tetragonal Ba2ZrO4(001) covered by face-centered cubic Ag(111) was studied in ML-r2SCAN+rVV10 (remark: this method failed a lab check), where its work of separation equals 0.7 J/m².

Ccce AuSn4(001) on R-3m Bi2Te2Se(0001) was studied in ML-r2SCAN+rVV10 (remark: this method failed a lab check), where its work of separation equals 0.4 J/m².

tetragonal Sr4P2O(001) covered by β-Mo2N(101) was studied in ML-r2SCAN+rVV10 (remark: this method failed a lab check), where its work of separation equals 2.0 J/m².

F-43m GaP(110) on P21/c La2SiO5(100) was studied in ML-r2SCAN+rVV10 (remark: this method failed a lab check), where its work of separation equals 0.9 J/m².

Fm-3m Ba2MgWO6(110) on R-3m RbHoSe2(10-11) was studied in ML-r2SCAN+rVV10 (remark: this method failed a lab check), where its work of separation equals 0.7 J/m².

Within ML-r2SCAN+rVV10, CsCl-type NdZn(110) covered by cubic Laves phase HfMo2(111) (remark: this method failed a lab check) is found to have a work of separation of 3.7 J/m².

delafossite PtCoO2(11-20) covered by hexagonal TiSe(10-10) was studied in ML-r2SCAN+rVV10 (remark: this method failed a lab check), where its work of separation equals 2.1 J/m².

orthorhombic antiperovskite Sr3SiO(100) covered by NaCl-type LuN(100) was studied in ML-r2SCAN+rVV10 (remark: this method failed a lab check), where its work of separation equals 0.7 J/m².